| Formula | Space group | Functional | Energy of cohesion [eV/atom] |
|---|---|---|---|
| cubic Ra2ScNpO6 | Fm-3m | ML-DFT (r2SCAN) | 6.3 |